Surrogate-model predictions

| compound | method | remark | work of separation [J/m²] |
|---|---|---|---|
| rhombohedral PdCoO2 (0001) with a B2 YAg (111) overlayer | ML-estimated r²SCAN+rVV10 | - | 4.79 |
| Mn5Si3-type Y5Si3 (0001) with a trigonal Ta2C (0001) overlayer | ML-estimated r²SCAN+rVV10 | - | 3.6 |
| trigonal BaMg2P2 (0001) with an orthorhombic TlF (100) overlayer | ML-estimated r²SCAN+rVV10 | - | 0.56 |
| cubic Si (100) with a L12 NbRh3 (111) overlayer | ML-estimated r²SCAN+rVV10 | this method failed a lab check: work of separation | 3.74 |